Estimated by a model fitted to DFT

tetragonal ZrH2(112)/tetragonal Nb4O5(100); ML-estimated r2SCAN+rVV10; work of separation per unit area 4.05 J m-2
hexagonal LiPd(10-10)/monoclinic Zn2V2O7(110); ML-estimated r2SCAN+rVV10 (remark: this method failed a lab check: work of separation); work of separation per unit area 1.32 J m-2
tetragonal SnO2(110)/orthorhombic Si2CN4(100); ML-estimated r2SCAN+rVV10; work of separation per unit area 1.42 J m-2
tetragonal Zr5Te4(110)/cubic ZrIr3(100); ML-estimated r2SCAN+rVV10; work of separation per unit area 2.76 J m-2
I4/mmm TiGa3(001) on Cmc21 Bi2GeO5(110); ML-estimated r2SCAN+rVV10 (remark: this method failed a lab check: work of separation); work of separation per unit area 1.98 J m-2
V(110)/B-terminated AlB2(0001); ML-estimated r2SCAN+rVV10 (remark: this method has passed no lab check, and failed one on pairs that react); interface separation energy 5.61 J m-2
Pnma LaScO3(100) on P4/nmm CaHBr(001); ML-estimated r2SCAN+rVV10; work of separation per unit area 0.3 J m-2
Fm-3m CoSi2(111) on R-3m RbTbSe2(0001); ML-estimated r2SCAN+rVV10 (remark: this method failed a lab check: work of separation); work of separation per unit area 0.41 J m-2
hexagonal CdS(0001)A/orthorhombic KO(111); ML-estimated r2SCAN+rVV10; work of separation per unit area 0.44 J m-2
fcc Au(110)/rhombohedral SbI3(10-11); ML-estimated r2SCAN+rVV10 (remark: this method failed a lab check: work of separation); work of separation per unit area 0.87 J m-2
Fm-3m BaSe(100) on R-3m RbSmO2(10-14); ML-estimated r2SCAN+rVV10; work of separation per unit area 0.42 J m-2
Pd(111)/YAlO3(001); ML-estimated r2SCAN+rVV10 (remark: this method failed a lab check: a work of adhesion's change between two substrates); interface separation energy 1.5 J m-2